Surrogate-model predictions for known or invented materials (not first-principles results).

With ML-r2SCAN+rVV10, we obtain for tetragonal BiOCl(001) deposited on cubic SiGe(110) (remark: this method failed a lab check) a work of separation of 0.2 J/m². With ML-r2SCAN+rVV10, we obtain for monoclinic MoTe₂(001) deposited on orthorhombic GeSe(100) (remark: this method failed a lab check) a work of separation of 0.4 J/m². With ML-r2SCAN+rVV10, we obtain for Im-3m Fe(111) on Cmce KO(111) (remark: this method failed a lab check) a work of separation of 1.4 J/m². Calculations on F-43m AgI(100) on I41/amd HfSiO4(101), fit 2 with ML-r2SCAN+rVV10 (remark: this method failed a lab check) yield a work of separation of 0.6 J/m².